These calculated values have been blurred a little, so none is exact.

In approximate HSE06, the binding energy of the complex (Au_Si¹⁻ + S_Si⁰ ⇌ (Au_Si–S_Si)¹⁻, positive if bound) associated with Au_Si-S_Si in Si is 1.82 eV.
Turning to Sc on Al's site next to a vacancy of N in wurtzite AlN (P63mc), the approximate HSE06 binding energy of the complex (Sc_Al⁰ + V_N²⁺ ⇌ (Sc_Al–V_N)²⁺, positive if bound) amounts to about 0.62 eV.
[approximate HSE06] The binding energy of the complex (C_O⁰ + Sr_Zr²⁻ ⇌ (C_O–Sr_Zr)²⁻, positive if bound) for C_O-Sr_Zr in monoclinic ZrO₂ is about 0.89 eV.
This section concerns Ga_In-Mo_In in bixbyite In₂O₃, whose binding energy of the complex (Ga_In⁰ + Mo_In³⁺ ⇌ (Ga_In–Mo_In)³⁺, positive if bound) in approximate PBE0 is about 0.09 eV.
In the case of As_Si-Sb_Si in zinc-blende Si₀.₅Ge₀.₅ (an ordered alloy), the binding energy of the complex (As_Si¹⁺ + Sb_Si¹⁺ ⇌ (As_Si–Sb_Si)²⁺, positive if bound) from approximate r2SCAN is -0.3 eV.
